ML estimates (not calculations).

We ran ML-r2SCAN, quasi-harmonic to first order on strontium lanthanum cobalt oxide (SrLa2CoO6) (P-1, no. 2) and found that its mean linear thermal expansion at 300 K by r2SCAN is 10.1 10⁻⁶/K.
When B2Ru3N (Cmcm, no. 63) is calculated with ML-DFT-r2SCAN, the mean linear thermal expansion at 300 K is 5.8 ppm/K.